Surrogate-model predictions

Ti$_{2}$C(100) [Fd-3m]/TbAs(100) [Fm-3m] stack by ML-predicted r2SCAN+rVV10 => ideal work of separation (W$_{sep}$) 2.34 J m-2
NdTe(100) [Fm-3m]/AgScO$_{2}$(01-12) [R-3m] stack by ML-predicted r2SCAN+rVV10 (remark: this method failed a lab check: work of separation) => ideal work of separation (W$_{sep}$) 1.3 J m-2
YScO$_{3}$(110) [Pnma]/LaGaO$_{3}$(110) [Pnma] stack by ML-predicted r2SCAN+rVV10 => ideal work of separation (W$_{sep}$) 3.38 J m-2
cubic Tl2PtCl6 (111)/monoclinic Lu2SiO5 (10-1) by ML-predicted r2SCAN+rVV10 => ideal work of separation (W$_{sep}$) 0.53 J m-2